Estimated by a model fitted to DFT

With ML-predicted r²SCAN+rVV10, we obtain for hexagonal NbGe2 (0001) on hexagonal TaGe2 (0001) a work of separation of 4.15 J m⁻².